compound	symmetry	method	elastic stiffness C12 [GPa]
Mg2Pt3Ge	I-4m2	ML-r2SCAN meta-GGA	116
monoclinic Pd₃Zn₈	No. 12	ML-r2SCAN meta-GGA	115
tetragonal Ti₂GaNi₂AgGe₄	No. 111	ML-r2SCAN meta-GGA	97
tetragonal LaTi₂Zr₂	No. 139	ML-r2SCAN meta-GGA	45
TlVO(PO4)	Amm2	ML-r2SCAN+U	47
Ba3Cu2Sn4	C2/m	ML-r2SCAN meta-GGA	26
orthorhombic NiBTe	No. 35	ML-r2SCAN+rVV10	36
monoclinic ordered Ca₀.₅Sr₁.₅Ag	No. 12	ML-r2SCAN meta-GGA	15
orthorhombic MgHf₆Ag₅	No. 71	ML-r2SCAN meta-GGA	92
monoclinic Sr₂SnRh₂S₆	No. 12	ML-r2SCAN meta-GGA	42
orthorhombic BaTm₂MgO₅	No. 62	ML-r2SCAN+U	80
AgHgCdInS4	I-4	ML-r2SCAN+rVV10	57